Rough figures, taken from calculations and perturbed at random.

The predicted (+3/+4) charge transition level below the CBM for a complex of a carbon atom occupying an oxygen lattice site and an indium atom occupying a gallium lattice site in monoclinic Ga2O3 (remark: C_O–In_Ga(+4) may not be converged), using approximate hybrid DFT (HSE06), is 1.64 eV.
This section concerns a complex of substitutional tin and substitutional zinc in diamond cubic Si (#227), whose (-1/0) charge transition level below the CBM in approximate hybrid DFT (HSE06) is about 0.49 eV.
When a complex of a fluorine atom occupying an oxygen lattice site and a nitrogen atom occupying an oxygen lattice site in beta-Ga2O3 (#12) (remark: F_O–N_O(+4) may not be converged) is treated with approximate hybrid DFT (HSE06), the (+2/+4) charge transition level below the CBM is 3.07 eV.
For reference, the approximate hybrid DFT (HSE06) (0/+1) charge transition level below the CBM for a lanthanum atom occupying a zirconium lattice site in ZrSiO4 (#141) is 6.42 eV.
The approximate hybrid DFT (HSE06) (-3/-2) charge transition level below the CBM for Be on Ga's site next to Ga on As's site in zinc-blende GaAs (F-43m) (remark: at or just beyond a band edge in HSE06) is -0.15 eV.
Using approximate hybrid DFT (HSE06), we find that the (0/+1) charge transition level below the CBM for As on Ga's site next to Ga on As's site in zinc-blende GaAs (F-43m) is about 0.96 eV.
According to approximate hybrid DFT (HSE06), the (+5/+6) charge transition level below the CBM for a nitrogen atom occupying an oxygen lattice site in m-HfO2 (remark: the host may rearrange around N_O(+6); N_O(+6) may not be converged; N_O(+5) may not be converged) equals about 5.6 eV.
Next is a complex of an arsenic-on-boron antisite defect and a carbon atom occupying an arsenic lattice site in cubic BAs (#216) (remark: As_B–C_As(0) can rearrange into a lower defect; As_B–C_As can rearrange into a lower defect), where approximate hybrid DFT (HSE06) puts the (-1/0) charge transition level below the CBM at about -0.13 eV.
